Approximate values from a learned model for materials that may not exist (not first-principles results).

| Crystal | Space group | System | Functional | Remark | Result |
|---|---|---|---|---|---|
| Ag<sub>2</sub>Ca<sub>5</sub>Sb | I4/mcm | - | ML-r2SCAN meta-GGA | without LO-TO splitting | top optical phonon 206 cm-1 |
| CoFeZr<sub>3</sub> | R3m | - | ML-r2SCAN meta-GGA | - | energy of formation -0.08 eV/atom |
| a-Hf–Si–Sb–Te (33 at.% Hf, 12 at.% Si, 27 at.% Sb and 28 at.% Te) | - | - | ML-r2SCAN+rVV10 | a learned potential made the glass | density 8.13 g/cm³ |
| Al<sub>7</sub>Cr<sub>8</sub>F<sub>48</sub>In(1 0 -1) | P2<sub>1</sub> | from the bulk band edges | ML-r2SCAN+U | - | ionization energy 9.06 eV |
| interface of AlAs with ZnS<sub>0.125</sub>Se<sub>0.8125</sub>Te<sub>0.0625</sub>, strained to InP (001) | - | - | ML-HSE06 + SOC | this method failed a lab check | electron barrier from the first layer into the second -0.17 eV |
| Ag2O2 | P-6m2 | - | ML-r2SCAN meta-GGA | without LO-TO splitting | top optical phonon 515 cm-1 |
| a-Ag–Si–S (32 at.% Ag, 50 at.% Si and 18 at.% S) | - | - | ML-r2SCAN meta-GGA | a learned potential made the glass | static dielectric constant 17.9 |
| Li2ScCuO4 | Imm2 | - | ML-r2SCAN+U | - | predicted band gap 0.76 eV |